Surrogate-model predictions

fcc Cu(110) on cubic Nb3Ge(110) by ML-r²SCAN+rVV10 → W_sep 4 J/m^2
Im-3m W(100) on C2/m In2Ge2O7(110) by ML-r²SCAN+rVV10 (remark: this method failed a lab check: work of separation) → W_sep 3.05 J/m^2
hexagonal Zr(0001) on orthorhombic NiGe(101) by ML-r²SCAN+rVV10 → W_sep 3.77 J/m^2
P4/mmm TiAl(101) on Pnma GdScO3(110) by ML-r²SCAN+rVV10 (remark: this method failed a lab check: work of separation) → W_sep 2 J/m^2
I4/m Ti5Se4(110) on P63/mmc Tm(10-10) by ML-r²SCAN+rVV10 → W_sep 1.93 J/m^2
P6422 TaSi2(0001) on Fm-3m K2Te(111) by ML-r²SCAN+rVV10 (remark: this method failed a lab check: work of separation) → W_sep 0.46 J/m^2
orthorhombic PdGe(011) on β-Mo2N(001) by ML-r²SCAN+rVV10 → W_sep 2.49 J/m^2
film of Ta(110) on SrF2(110) by ML-r²SCAN+rVV10 (remark: this method failed a lab check: a work of adhesion's change between two substrates) → W_sep 0.75 J/m^2
cubic LaSb(100) on hexagonal Zn(10-10) by ML-r²SCAN+rVV10 → W_sep 1.12 J/m^2
tetragonal TaMoN(001) on orthorhombic perovskite NaMgF3(101) by ML-r²SCAN+rVV10 (remark: this method failed a lab check: work of separation) → W_sep 0.78 J/m^2
Fm-3m Pd(111) on R-3c GaBO3(10-11) by ML-r²SCAN+rVV10 (remark: this method failed a lab check: work of separation) → W_sep 0.96 J/m^2
Cmcm Hf3AlN(001) on Fm-3m CoSi2(111) by ML-r²SCAN+rVV10 → W_sep 3.23 J/m^2